Properties predicted by machine learning for real and hypothetical materials (not simulated directly)

[ML-r2SCAN] Bi10O24Te3 (C2, no. 5) (remark: without LO-TO splitting): ω_max(Γ) = 761 cm^-1
[ML-r2SCAN] La2Zn3Ga2Ge (R3): free-carrier plasma frequency = 2.58 eV
[ML-HSE06] Ba2Zr7O16 (R-3), (11-23) surface, from the bulk band edges: ionisation energy = 7.14 eV
[ML-r2SCAN] Ba3AgIn3Ge2 (P-62m): estimated energy gap = 0.00 eV
[ML-r2SCAN+U+rVV10] F6MoO2Sn (Amm2, no. 38): formation enthalpy = -2.43 eV/atom
[ML-r2SCAN+rVV10 with HSE06 band edges] AgLaOS (103) (P4/nmm)/ZrO2 (001) (P42/nmc): VBO (AgLaOS − ZrO2) = 2.83 eV
[ML-r2SCAN] Ba6BiMg2 (P-62m, no. 189), (11-21) surface plane: r²SCAN ΔE_ads(N) = -1.68 eV
[ML-r2SCAN] Li3O4Pt2 (Cmcm, no. 63): estimated energy gap = 0.00 eV
[ML-r2SCAN] Ca3Pt2Sr (Pmc21, no. 26): estimated energy gap = 0.00 eV
[ML-r2SCAN] crystalline Tl on top of a-HfO2 (remark: a learned potential made the glass; this method failed a lab check): effective metal work function = 3.92 eV
[ML-r2SCAN+rVV10] Ba4Bi2O (I4/mmm), (103) surface, from the bulk band edges: ionisation energy = 1.94 eV
[ML-r2SCAN+rVV10] As5H (Pbam, no. 55), (1 0 0) surface plane: surface energy σ = 0.19 J/m^2